Machine-learning estimates, not calculations

cubic lithium sulfide (110) deposited on tetragonal barium titanate (210) was studied in ML-r2SCAN+rVV10, where its work of separation (WoS) equals 0.94 J/m^2.

Within ML-r2SCAN+rVV10, rhombohedral diyttrium carbide (10-14) deposited on tetragonal Hf3Ge2(100) is found to have a work of separation (WoS) of 2.44 J/m^2.

Fm-3m HfN(100) on Fm-3m Pd(100) was studied in ML-r2SCAN+rVV10, where its work of separation (WoS) equals 4.11 J/m^2.

cubic Sc3InN(111) deposited on trigonal platinum diselenide (0001) was studied in ML-r2SCAN+rVV10, where its work of separation (WoS) equals 2.13 J/m^2.

Within ML-r2SCAN+rVV10, the S-terminated Ti2SC(0001)/rhenium(0001) interface (remark: this method has passed no lab check, and failed one on pairs that react) is found to have an interfacial cleavage energy of 2.73 J/m^2.

Within ML-r2SCAN+rVV10, cubic TmNiSb(110) deposited on tetragonal tin dioxide (110) is found to have a work of separation (WoS) of 1.88 J/m^2.

hexagonal palladium silicide (0001) deposited on tetragonal zinc fluoride (101) was studied in ML-r2SCAN+rVV10 (remark: this method failed a lab check: work of separation), where its work of separation (WoS) equals 0.76 J/m^2.

Within ML-r2SCAN+rVV10, cubic TbZn(110) deposited on cubic iridium triarsenide (110) (remark: this method failed a lab check: work of separation) is found to have a work of separation (WoS) of 2.88 J/m^2.

Within ML-r2SCAN+rVV10, tetragonal pentaniobium trisilicide (100) deposited on tetragonal Ta2Se(001) is found to have a work of separation (WoS) of 1.55 J/m^2.

Within ML-r2SCAN+rVV10, the corundum-structured alumina(0001)/cerium(111) interface (remark: this method failed a lab check: a work of adhesion's change between two substrates) is found to have an interfacial cleavage energy of 1.98 J/m^2.

Within ML-r2SCAN+rVV10, monoclinic AlWO4(20-1) deposited on tetragonal copper indium sulfide (101) is found to have a work of separation (WoS) of 0.98 J/m^2.

orthorhombic scandium monogermanide (010) deposited on cubic aluminum phosphide (100) was studied in ML-r2SCAN+rVV10 (remark: this method failed a lab check: work of separation), where its work of separation (WoS) equals 1.88 J/m^2.